InLaMnS3 (space group Pmmm) was studied in ML-r2SCAN+rVV10, where its largest sphere-integrated spin magnetic moment equals 4.01 μ_B.
Within ML-DFT (r2SCAN), In3MgPb4Sr2 (space group P-4m2) is found to have an interband imaginary permittivity ε″ at 0.75 eV of 24.9.
Within ML-DFT (r2SCAN), Mn2Pd2Ru (space group Cmmm) is found to have an energy advantage of parallel spin alignment over the best alternative arrangement of -174 meV per magnetic atom.
KPo2Sc (space group P63/mmc) was studied in ML-r2SCAN+rVV10 shifted to the HSE06 gap, where its direct absorption coefficient at 589 nm equals 15.8 per μm.
Within ML-DFT (r2SCAN), KC3ON4H (space group P21/c) is found to have a vibrational contribution to the free energy at 200 K of 128.0 meV atom⁻¹.
HgO4SiSr (space group Pnn2) was studied in ML-r2SCAN+rVV10, where its estimated minimum direct band gap equals 2.58 eV.
Nb12PbSb3 (space group Pmmm) was studied in ML-DFT (r2SCAN), where its figure of merit ρ0λ equals 21.6 ×10⁻¹⁶ Ω m².
Within ML-r2SCAN+rVV10, NaInSb4 (space group C2) is found to have an effective mass of holes in the c direction of 0.35 m0.
FrHg3InTeS4 (space group P1) was studied in ML-r2SCAN+rVV10, where its atomic volume equals 31.1 Å³ per atom.
Im-3m Li(110) on R-3m PtS(0001) was studied in ML-r2SCAN+rVV10, where its interfacial contact potential equals -2.12 eV.
Within ML-DFT (r2SCAN), AsC5Cu3Ru9Ti4 (space group Pmm2) is found to have a C44 of 111.2 GPa.
Within ML-r2SCAN+rVV10 shifted to the HSE06 gap, AgAt2ClGe (space group Cm) is found to have an ideal solar cell efficiency for a 0.5 μm thick absorber with direct absorption only of 22.9 %.
Ba2O9Ti3 (space group I23) was studied in ML-DFT (r2SCAN), where its Debye temperature from the mean phonon frequency equals 640 K.
Within ML-DFT (r2SCAN), La2Zr5Ni4 (space group Fmmm) is found to have a σ_abs/V for a small spherical nanoparticle in water at λ = 700–1350 nm of 4.43 μm²/μm³.
Within ML-DFT (r2SCAN), PbSe2SiTe (space group C2/c) is found to have a Debye velocity of 1.47 km s⁻¹.
Within ML-r2SCAN+rVV10 with HSE06 band edges, the C(100) (Fd-3m)/PdP3(100) (Im-3) interface is found to have a conduction band offset of the film with respect to the substrate of 3.36 eV.
Co4Sn5 (space group Immm) was studied in ML-DFT (r2SCAN), where its N(EF) with SOC equals 0.406 per eV per atom.
CoCr2Li (space group P-4m2) was studied in ML-DFT (r2SCAN), where its current spin polarization equals 18 %.
Within ML-DFT (r2SCAN), AuCu2La5 (space group I4/mcm) is found to have an interband imaginary permittivity ε″ at 3 eV of 7.18.
Ga9Ir2La3 (space group Immm) was studied in ML-DFT (r2SCAN), where its visible transmittance T_vis at a film thickness of 10 nm equals 18.4 %.
Within ML-DFT (r2SCAN), Sn2Hg4S3O15 (space group P1) is found to have a maximum longitudinal piezoelectric coefficient d33* of 15.2 pC/N.
IrPdPtSn (space group I-4m2) was studied in ML-DFT (r2SCAN), where its ΔHf (incl. SOC) equals -0.17 eV per atom.
Within ML-r2SCAN with HSE06 band edges, a N(O) center in O9Sb2Te3 (space group P21/c) (at the defect's most favorable μ limit) (remark: further charges may be stable) is found to have a defect formation energy of the 0 charge state for EF at the valence band edge of 3.74 eV.
Within ML-r2SCAN+rVV10, Sb4Se7Sn (space group P-3m1) (calculated at 300 K) is found to have a thermal diffusivity of the lattice of 0.78 mm²/s.